Learned estimates of DFT results for materials that may not exist

formula; symmetry; method; result
HgCdS2; P-4m2; ML-hybrid DFT (HSE06); electronic permittivity 6.50
Li2TiTeO6; R3; ML-PBE0; electronic permittivity 3.96
BaSr7In2Au16S14; P21, #4; ML-hybrid DFT (HSE06); electronic permittivity 6.58
Y6ZnGe2S14; P3, #143; ML-DFT (r2SCAN); electronic permittivity by r2SCAN 6.81
Sr3AlRhO6; R-3c; ML-DFT (r2SCAN); electronic permittivity 4.25
Ag2CdSnTe2Se2; C2, #5; ML-r²SCAN and r²SCAN+rVV10; electronic permittivity 10.6
ThV4O12; I41/acd, #142; ML-r²SCANh; electronic permittivity 3.61
SrCa4Mn4Hg3Te12; Cmcm, #63; ML-r²SCAN and r²SCAN+rVV10; electronic permittivity 8.2
Ba2MnUO6; C2/m, #12; ML-hybrid DFT (HSE06); electronic permittivity 4.40
Sr4ZrTi3Ge4O20; P-1, #2; ML-DFT (r2SCAN); electronic permittivity by r2SCAN 4.01
RbGaTe2; Cm, #8; ML-DFT (r2SCAN); electronic permittivity by r2SCAN 5.62
AuC2H12; P-1, #2; ML-hybrid DFT (HSE06); electronic permittivity 2.87